| formula | theory | GB segregation free energy [eV] |
|---|---|---|
| scandium in nickel at 750 K | ML-r²SCAN | -0.91 |
| arsenic in rhodium at 750 K | ML-r²SCAN | -0.85 |
| lithium in gold at 650 K | ML-r²SCAN | -0.08 |
| sodium in gold at 450 K | ML-r²SCAN | -0.26 |
| magnesium in nickel at 900 K | ML-r²SCAN | -0.55 |
| boron in gold at 650 K | ML-r²SCAN | -0.23 |
| tellurium in copper at 500 K | ML-r²SCAN | -0.96 |
| iodine in nickel at 750 K | ML-r²SCAN | -1.31 |
| yttrium in rhodium at 450 K | ML-r²SCAN | -1.23 |
| zinc in iridium at 700 K | ML-r²SCAN | -0.31 |
| vanadium in titanium at 400 K | ML-r²SCAN | -0.23 |
| strontium in rhodium at 600 K | ML-r²SCAN | -1.84 |
| zinc in cobalt at 600 K | ML-r²SCAN | -0.15 |
| nickel in gold at 400 K | ML-r²SCAN | -0.14 |
| Zn in hcp Co at 900 K | ML-r²SCAN | -0.13 |
| Sb-doped hcp-Co at 450 K | ML-r²SCAN | -0.61 |
| tantalum in gold at 900 K | ML-r²SCAN | -0.15 |
| rhenium in nickel at 800 K | ML-r²SCAN | -0.16 |
| manganese in molybdenum at 600 K | ML-r²SCAN | -0.39 |
| barium in molybdenum at 400 K | ML-r²SCAN | -2.55 |
| selenium in molybdenum at 450 K | ML-r²SCAN | -1.52 |
| tin in cobalt at 450 K | ML-r²SCAN | -0.65 |
| sulfur in aluminum at 750 K | ML-r²SCAN | -1.03 |
| Cr in Cu at 400 K | ML-r²SCAN | -0.32 |
| hafnium in titanium at 600 K | ML-r²SCAN | -0.14 |
| carbon in ruthenium at 600 K | ML-r²SCAN | -1.07 |
| iodine in rhodium at 550 K | ML-r²SCAN | -1.33 |
| As in Ti at 550 K | ML-r²SCAN | -0.47 |
| bismuth in copper at 450 K | ML-r²SCAN | -1.05 |
| bromine in copper at 650 K | ML-r²SCAN | -1.13 |
| V in Rh at 550 K | ML-r²SCAN | -0.13 |
| platinum in tungsten at 500 K | ML-r²SCAN | -1.76 |